| compound | space group | functional | elastic constant (C44) [GPa] |
|---|---|---|---|
| Ca2MgBi2 | Cmc21 | ML-r²SCAN+rVV10 and r²SCAN | 15.6 |
| In5Ga6 | Cmmm | ML-r²SCAN | 8.8 |
| K2ScGe5Pt3Au4 | I4/mmm | ML-r²SCAN | 15.7 |
| TiMnRh | Imma | ML-r²SCAN | 90.8 |
| Hf2Zr4Ti2Ir3W | P3m1 | ML-r²SCAN | 58.7 |
| ordered Mg0.25Hg0.25Cd0.5Te | I-42m | ML-r²SCAN+rVV10 | 19.1 |
| HfPtGa2 | P4/mmm | ML-r²SCAN | 69.9 |
| BaPt3Ir4 | P4/mmm | ML-r²SCAN | 51.4 |
| Zr4Co2CuPdAu5 | P-3m1 | ML-r²SCAN | 48.9 |
| AgHF2 | Pnnm | ML-r²SCAN | 6.6 |
| CaN2Br2 | C2/m | ML-r²SCAN+rVV10 | 0.8 |
| CsAlSi3P4 | P21/m | ML-r²SCAN+rVV10 | 17.6 |
| Mg2Ge2AsP3 | C2 | ML-r²SCAN+rVV10 and r²SCAN | 45.9 |
| Zr2NiSi2 | C2/m | ML-r²SCAN | 112.8 |
| SrSc2Au3 | P4/mmm | ML-r²SCAN | 32.6 |
| KHCl2 | I4/mcm | ML-r²SCAN | 10.0 |
| HfIn2Ga | I4/mmm | ML-r²SCAN | 60.8 |
| Ce8ThC9 | P-3 | ML-r²SCAN | 40.6 |
| Li2Mg3V2Si5O17 | C2/c | ML-r²SCAN | 74.6 |
| Mn4Te3Se | Pmm2 | ML-r²SCAN+rVV10 | 17.4 |
| Hf5Sc12Sb10S6 | R3m | ML-r²SCAN | 56.0 |
| Ca9YTi2Ni6 | C2/m | ML-r²SCAN+rVV10 | 17.8 |
| Tb2Ir2Cu | Immm | ML-r²SCAN | 23.9 |
| MnC2Se2 | C2/m | ML-r²SCAN+rVV10 | 2.9 |
| Ca18Si8Ge7 | Immm | ML-r²SCAN | 33.5 |
| NdCrGa4 | Cmcm | ML-r²SCAN | 54.2 |
| NbNi2B2 | I4/mmm | ML-r²SCAN | 199.7 |
| Hf3PuC2S2 | P3m1 | ML-r²SCAN | 124.3 |
| CaMg6Nb2Sn6 | I4/mmm | ML-r²SCAN | 29.6 |
| ScTiPt6 | P4/mmm | ML-r²SCAN | 133.8 |
| Y2Sc2GeSb2O | Pm | ML-r²SCAN+rVV10 | 44.9 |
| Hf5TaIn5C9 | C2/m | ML-r²SCAN | 55.4 |